Surrogate-model predictions

According to ML-predicted r2SCAN+rVV10, Bi2Te2Se (0001) [R-3m]/CaAgAs (0001) [P-62m] has an interfacial work of separation of 0.57 J/m2.
According to ML-predicted r2SCAN+rVV10, NbN (100) [Fm-3m]/Hf3Te2 (001) [I4/mmm] has an interfacial work of separation of 0.83 J/m2.
At the ML-predicted r2SCAN+rVV10 level, P (010) [Cmce]/Sc2Si2O7 (010) [C2/m] shows an interfacial work of separation of 0.45 J/m2.
According to ML-predicted r2SCAN+rVV10, Zr (0001) [P6_3/mmc]/Ta2B (001) [I4/mcm] has an interfacial work of separation of 4.51 J/m2.